# Output of a DFT surrogate for possibly hypothetical materials (not simulated directly)

Within ML-r²SCAN+rVV10, Hf(NH3)2F4·2NH3 in No. 64 is found to have a mh of 3.7 m_e.
BiCa2SbS5 in No. 36 was studied in ML-r²SCAN+rVV10, where its mh equals 0.50 m_e.
Within ML-r²SCAN+rVV10, In3SBr7 in No. 156 is found to have a mh of 3.8 m_e.
CaCr4Mo2P4O19 in C2 was studied in ML-r²SCAN+U, where its mh equals 16.2 m_e.
Within ML-DFT (r2SCAN), GaAg2SbTe4 in No. 136 is found to have a mh of 0.33 m_e.
K2ScF5 in Pnma was studied in ML-DFT (r2SCAN), where its mh equals 24.2 m_e.
Within ML-r²SCAN+U+rVV10, C4H10CoKY2O7 in No. 13 is found to have a mh of 10.8 m_e.
Within ML-r²SCAN+rVV10, C2H3N3O5SZn2 in No. 62 is found to have a mh of 5.6 m_e.